Output of a DFT surrogate for real and hypothetical materials

We ran ML-r²SCAN on a dilute Ag impurity in Al and found that its heat of solution ΔH$_{sol}$ from the pure element is 0.21 eV.